Neither calculated nor measured, every value below is a machine-learned model's estimate of what the named method would find. Some random noise has been added.

Applied to the Au_i defect at the amorphous ScTaO4/Si (001) interface (remark: an idealized interface; a learned potential made the glass), ML-estimated DFT (r2SCAN) gives the dopant segregation energy as -0.8 eV.
Question: For a pair made of a Sc interstitial defect and an As substitutional on Mo in 2H-MoS₂, what is the binding energy of the complex (neutral defects, isolated defects minus complex) in ML-estimated hybrid DFT (HSE06)? Answer: about 2.1 eV.
In the ML-estimated DFT (r2SCAN) description of the Ta (110)/Ni2Si (100) (Co2Si structure) interface with an amount of Mn equivalent to 0.30 ML (remark: not checked against measurements), the separation energy per unit area (after relaxation, impurity kept on the side that minimizes the energy) is 4.2 J/m^2.
For the complex binding energy (> 0 is attractive) for neutral defects for a defect pair of Co in an interstitial position and Ag on the B site in BN (boron nitride) (F-43m, #216), the ML-estimated hybrid DFT (HSE06) value is 4.9 eV.
Method: ML-estimated DFT (r2SCAN); property: dopant segregation energy (positive if the dopant prefers the semiconductor interior to every interface site); structure: B occupying one Ge site in the interfacial region of VNi3/Ge (110) (remark: an idealized interface); value: about -0.3 eV.
Note on Hf on Si's site next to interstitial Au in zinc-blende SiGe (F-43m, an ordered alloy): E_b for neutral defects (> 0 is attractive) with ML-estimated hybrid DFT (HSE06) is 2.25 eV.
For one Sc atom in an interstitial position bound to the SnV complex in diamond cubic Si (Fd-3m) (remark: all defects neutral), the interstitial-to-cluster binding energy at the ML-estimated hybrid DFT (HSE06) level of theory is about 2.8 eV.
